Machine-learning estimates, not calculations

* cubic LaTe (100) grown on cubic LaCd (111): ML-r²SCAN+rVV10 interfacial work of separation 1.21 J/m2
* cubic RbBr (100) grown on monoclinic TiS3 (001): ML-r²SCAN+rVV10 interfacial work of separation 0.25 J/m2
* hexagonal Ru (10-10) grown on cubic CsCl (100): ML-r²SCAN+rVV10 (remark: this method failed a lab check: work of separation) interfacial work of separation 0.86 J/m2
* Be (0001)–orthorhombic perovskite-type SrHfO3 (001) interface: ML-r²SCAN+rVV10 (remark: this method failed a lab check: a work of adhesion's change between two substrates) interfacial work of separation 1.41 J/m2
* Fm-3m Co(100) on R-3m SrZrN2(10-14): ML-r²SCAN+rVV10 (remark: this method failed a lab check: work of separation) interfacial work of separation 1.17 J/m2
* F-43m CdTe(110) on Fm-3m Rb2Se(110): ML-r²SCAN+rVV10 interfacial work of separation 0.49 J/m2
* chalcopyrite CuInTe2 (110) grown on cubic SnF3 (110): ML-r²SCAN+rVV10 interfacial work of separation 0.42 J/m2
* hexagonal Pt2Si3 (0001) grown on tetragonal Sr4P2O (001): ML-r²SCAN+rVV10 (remark: this method failed a lab check: work of separation) interfacial work of separation 1.72 J/m2
* orthorhombic VB (111) grown on rhombohedral MoB2 (10-11): ML-r²SCAN+rVV10 interfacial work of separation 4.99 J/m2
* C15 YPt2 (100) grown on L12 CuAu3 (110): ML-r²SCAN+rVV10 interfacial work of separation 3.32 J/m2
* delafossite PtCoO2 (11-20) grown on cubic KCl (100): ML-r²SCAN+rVV10 (remark: this method failed a lab check: work of separation) interfacial work of separation 0.72 J/m2
* hexagonal Tb (0001) grown on tetragonal CoSn2 (101): ML-r²SCAN+rVV10 interfacial work of separation 2.86 J/m2
* P4/mmm MnIr(101) on I-42d ZnCN2(100): ML-r²SCAN+rVV10 (remark: this method failed a lab check: work of separation) interfacial work of separation 1.28 J/m2
* cubic C (110) grown on monoclinic HfS3 (001): ML-r²SCAN+rVV10 interfacial work of separation 0.67 J/m2
* fluorite-type PtIn2 (111) grown on hexagonal Hf5Ge3 (0001): ML-r²SCAN+rVV10 interfacial work of separation 3.2 J/m2
* cubic NbC (100) grown on ε-GaSe (0001): ML-r²SCAN+rVV10 (remark: this method failed a lab check: work of separation) interfacial work of separation 0.59 J/m2